ML-HSE06+D3 gives a neutral S vacancy in GdInS3 (space group Cmc21) (S-rich) an energy of formation of 2.45 eV.
ML-r2SCAN+rVV10 predicts that a neutral As vacancy (VAs) in chalcopyrite-ordered GaAs₀.₅Sb₀.₅ (μ_As at the As-rich limit) has an energy of formation of 3.39 eV.
ML-r²SCAN predicts that a neutral O vacancy (VO) in Na₂O₉Zr₄ (space group C2/m, no. 12) (μ_O at the O-rich limit) has an energy of formation of 6.29 eV.
ML-r²SCAN gives a neutral K vacancy (VK) in CuK₂O₁₆S₄ (space group P-1, no. 2) (μ_K at the K-rich limit) an energy of formation of 6.40 eV.
ML-r²SCAN predicts that a neutral Bi vacancy (VBi) in Bi₅Mo₂O₁₂ (space group P2₁/c, no. 14) (μ_Bi at the Bi-rich limit) has an energy of formation of 0.95 eV.
ML-r²SCAN predicts that a neutral Rh vacancy (VRh) in AgRh₂Si₂ (space group P2₁/c, no. 14) (μ_Rh at the Rh-rich limit) has an energy of formation of 2.44 eV.
ML-r²SCAN predicts that a neutral C vacancy in H25C21N5O6 (space group P21) (C-rich) has an energy of formation of 0.05 eV.
ML-r²SCAN gives a neutral O vacancy in Ca3GaO6 (space group R3) (O-rich) an energy of formation of -0.45 eV.
ML-r2SCAN+rVV10 predicts that a neutral Se vacancy in Cu2CdBeSe4 (space group Pmn21) (Se-rich) has an energy of formation of 1.26 eV.
ML-LDA predicts that a neutral O vacancy in Ga3CuGe3O12 (space group Fdd2) (O-rich) has an energy of formation of 1.29 eV.
ML-r2SCAN+rVV10 predicts that a neutral Au vacancy (VAu) in AuBiCa (space group F-43m, no. 216) (μ_Au at the Au-rich limit) has an energy of formation of 0.61 eV.
ML-r²SCAN gives a neutral P vacancy (VP) in Hg₃P₈ (space group P-3m1, no. 164) (μ_P at the P-rich limit) an energy of formation of 1.48 eV.
ML-r²SCAN predicts that a neutral O vacancy in Cs2InPu3O12 (space group R-3m) (O-rich) has an energy of formation of 1.60 eV.
ML-r²SCAN gives a neutral C vacancy (VC) in C₄GaW₂Zr₃ (space group P6₃/mmc, no. 194) (μ_C at the C-rich limit) an energy of formation of 0.92 eV.
ML-r2SCAN+rVV10 predicts that a neutral K vacancy (VK) in KLiPuS₃ (space group Cmcm, no. 63) (μ_K at the K-rich limit) has an energy of formation of 4.17 eV.
ML-r²SCAN gives a neutral Ge vacancy in KGe7W7NO30 (space group P21) (Ge-rich) an energy of formation of 0.99 eV.